| Formula | Space group | Case | Theory | Remark | Result |
|---|---|---|---|---|---|
| orthorhombic Nb2SrO4 | #57 | titanium-for-oxygen substitution | ML-r2SCAN with HSE06 band edges | further charges may be stable | (0/−1) charge transition level above the VBM 0.6 eV |
| orthorhombic RuSb2(110) grown on tetragonal CuInSe2(110) | - | - | ML-r2SCAN+rVV10 | this method failed a lab check | work of separation per unit area 0.7 J m-2 |